Properties predicted by machine learning for known or invented materials:

When a N-on-O substitution in germanous oxide (Pca2$_1$) (in the growth limit that most favours this defect) is calculated with ML-r2SCAN+rVV10 with HSE06 band edges (remark: further charges may be stable), the formation energy with Fermi level in mid gap is 0.87 eV.